A fitted model's guesses for known or invented materials.

Calculations on monolayer GeS on In(001) with ML-r2SCAN+rVV10 with HSE06 band edges (remark: this method failed a lab check) yield an n-type barrier height of 0.85 eV. Calculations on monolayer zirconium trisulfide/magnesium (10-10) with ML-r2SCAN+rVV10 with HSE06 band edges (remark: this method failed a lab check) yield an n-type barrier height of 0.05 eV.